ML estimates (not first-principles results)

PdIn5Zn3Mg3 (space group Cmmm, No. 65) | ML-r²SCAN | B_0: 59 GPa